Machine-learning estimates, not calculations

surrogate r²SCAN+rVV10 run on film of bcc Mo (110) on orthorhombic SrCaGe (100) (remark: this method failed a lab check: work of separation) finished: interface separation energy = 1.49 J m⁻²
surrogate r²SCAN+rVV10 run on film of hexagonal MnSb (10-10) on tetragonal CuInSe2 (101) (remark: this method failed a lab check: work of separation) finished: interface separation energy = 0.86 J m⁻²
surrogate r²SCAN+rVV10 run on Cu (001) on top of anti-rutile-type Ti2N (101) (remark: this method has passed no lab check, and failed one on pairs that react) finished: work of interfacial separation per unit area = 2.82 J m⁻²
surrogate r²SCAN+rVV10 run on film of TaN (11-20) [P-62m] on bcc Nb (100) finished: interface separation energy = 3.91 J m⁻²
surrogate r²SCAN+rVV10 run on film of pyrochlore La2Sn2O7 (100) on chalcopyrite CaGeN2 (001) finished: interface separation energy = 2.53 J m⁻²
surrogate r²SCAN+rVV10 run on film of cubic ZrRh3 (110) on perovskite LaRhO3 (100) (remark: this method failed a lab check: work of separation) finished: interface separation energy = 3.32 J m⁻²
surrogate r²SCAN+rVV10 run on Pm-3m VIr3(110) on P63/mmc Na3Sb(0001) (remark: this method failed a lab check: work of separation) finished: interface separation energy = 1.7 J m⁻²
surrogate r²SCAN+rVV10 run on film of orthorhombic ZrTe5 (010) on cubic Tl2PtCl6 (111) (remark: this method failed a lab check: work of separation) finished: interface separation energy = 0.2 J m⁻²
surrogate r²SCAN+rVV10 run on film of tetragonal MoO2 (101) on α2-Ti3Al (0001) finished: interface separation energy = 4.39 J m⁻²
surrogate r²SCAN+rVV10 run on film of monoclinic NbSb2 (001) on hexagonal WN (10-10) finished: interface separation energy = 2.36 J m⁻²
surrogate r²SCAN+rVV10 run on Zr(0001) on PbWO4(101) (scheelite structure) (remark: this method failed a lab check: a work of adhesion's change between two substrates) finished: work of interfacial separation per unit area = 1.96 J m⁻²
surrogate r²SCAN+rVV10 run on film of bcc Cr (100) on CaFe2O4-type SrIn2O4 (100) (remark: this method failed a lab check: work of separation) finished: interface separation energy = 2.82 J m⁻²
surrogate r²SCAN+rVV10 run on Pd(001) on ZnTiO3(10−14) (ilmenite structure) (remark: this method failed a lab check: a work of adhesion's change between two substrates) finished: work of interfacial separation per unit area = 1.24 J m⁻²
surrogate r²SCAN+rVV10 run on film of D022 NbGa3 (001) on cubic LaP (100) (remark: this method failed a lab check: work of separation) finished: interface separation energy = 1.6 J m⁻²
surrogate r²SCAN+rVV10 run on Ca (001) on top of MnP-type NiGe (011) (remark: this method has passed no lab check, and failed one on pairs that react) finished: work of interfacial separation per unit area = 2.26 J m⁻²
surrogate r²SCAN+rVV10 run on Li (110) on top of HfO2 (001) (tetragonal zirconia type) (remark: this method failed a lab check: a work of adhesion's change between two substrates) finished: work of interfacial separation per unit area = 1.41 J m⁻²
surrogate r²SCAN+rVV10 run on film of tetragonal Nb5Si3 (110) on bcc Na (110) finished: interface separation energy = 1.37 J m⁻²
surrogate r²SCAN+rVV10 run on film of cubic YB12 (110) on orthorhombic GaO2H (100) (remark: this method failed a lab check: work of separation) finished: interface separation energy = 2 J m⁻²
surrogate r²SCAN+rVV10 run on I41/amd Sn(100) on Pnma YF3(010) (remark: this method failed a lab check: work of separation) finished: interface separation energy = 0.26 J m⁻²
surrogate r²SCAN+rVV10 run on Pm-3m MgAg(100) on I4/m Ti5Te4(110) finished: interface separation energy = 0.9 J m⁻²
surrogate r²SCAN+rVV10 run on film of TaN (11-20) [P-6m2] on cubic ZrB12 (111) finished: interface separation energy = 4.51 J m⁻²
surrogate r²SCAN+rVV10 run on Sr(111) on V-ended V2AlC(0001) (211 MAX structure) (remark: this method has passed no lab check, and failed one on pairs that react) finished: work of interfacial separation per unit area = 1.9 J m⁻²
surrogate r²SCAN+rVV10 run on F-43m AlP(110) on P-3m1 CaMg2Sb2(0001) finished: interface separation energy = 0.91 J m⁻²
surrogate r²SCAN+rVV10 run on film of cubic TiRu (100) on tetragonal BaNb4O6 (001) finished: interface separation energy = 3.81 J m⁻²